ML-r2SCAN+rVV10 gives the TiC(100)–monolayer h-BN interface a unrelaxed work of separation of 0.40 J/m². ML-r2SCAN+rVV10 predicts that monolayer BiOI on Pt(100) has a unrelaxed work of separation of 0.97 J/m². ML-r2SCAN+rVV10 predicts that the Hf(0001)–monolayer PbI₂ interface has a unrelaxed work of separation of 2.65 J/m². ML-r2SCAN+rVV10 predicts that the Ni(111)–monolayer WSSe (S side down) interface has a unrelaxed work of separation of 1.26 J/m². ML-r2SCAN+rVV10 gives the TaN(110)–monolayer PdSe₂ interface a unrelaxed work of separation of 4.66 J/m². ML-r2SCAN+rVV10 gives the Rh(111)–monolayer SnSe₂ interface a unrelaxed work of separation of 3.25 J/m². ML-r2SCAN+rVV10 gives monolayer SnSe2 on Al(111) a unrelaxed work of separation of 4.88 J/m². ML-r2SCAN+rVV10 gives the PtTe₂–monolayer MoSe₂ interface a unrelaxed work of separation of 0.28 J/m².